Neural-network predictions for real and hypothetical materials (not simulated directly):

ML-r2SCAN + spin-orbit coupling run on K3RbTa2Si6Ge2O23 in I-4m2 finished: spin splitting ΔEVB = 0.0 meV
ML-r2SCAN meta-GGA run on calcium yttrium telluride CaYTe in P-62m finished: density = 4.7 g/cm3
ML-r2SCAN meta-GGA run on intermetallic Ag4Au2Ga in Cmmm finished: imaginary part of the interband dielectric function at 1.25 eV = 28
ML-r2SCAN meta-GGA run on vanadium iridium silicide V5Ir4Si in P4/mmm finished: elastic stiffness constant C13 = 181 GPa